{"compound": "BaO(100) (Fm-3m)/Na2Te(111) (Fm-3m) stack", "method": "ML-r2SCAN+rVV10 with HSE06 band edges", "VBO (BaO relative to Na2Te) [eV]": -0.38}
{"compound": "Sc5Tl3O12", "space_group": "R-3, #148", "method": "ML-DFT-r2SCAN", "predicted band-gap energy [eV]": 1.99}
{"compound": "film of NiZn on a-ZrO2, interfacial oxygen 7 nm⁻²", "method": "ML-DFT-r2SCAN", "remark": "a learned potential made the glass", "unrelaxed W_ad [J/m²]": 3.15}
{"compound": "Bi2Mg8Te5", "space_group": "I-4m2", "method": "ML-DFT-HSE06", "predicted band-gap energy [eV]": 1.75}
{"compound": "Au3Hf2", "space_group": "I4/mmm, #139", "method": "ML-r2SCAN+rVV10, from the Fermi surface", "⟨ω_p⟩ [eV]": 3.40}
{"compound": "PtP2(100) (Pa-3) on top of Sb(0001) (R-3m)", "method": "ML-r2SCAN+rVV10", "remark": "this method failed a lab check", "ideal work of separation (W_sep) [J/m²]": 0.85}
{"compound": "amorphous La0.7Zr0.3O1.65 on In2AsP", "method": "ML-r2SCAN with hybrid band edges", "remark": "a learned potential made the glass; this method failed a lab check", "conduction band offset (CBO, La0.7Zr0.3O1.65 relative to In2AsP) [eV]": 2.94}
{"compound": "CaCdO2", "space_group": "R-3m", "system": "(10-14) surface, from the bulk band edges", "method": "ML-DFT-r2SCAN", "E_vac − E_VBM [eV]": 4.85}